ML estimates for possibly hypothetical materials (not calculations)

We ran an ML model of the study of a defect (r²SCAN, against HSE06's band edges) on interstitial Ru in Ca2Ge7O16 [P-4b2] (remark: further charges may be stable) and found that its defect formation energy E_f (EF at midgap, most favorable chemical potentials) is 2.3 eV.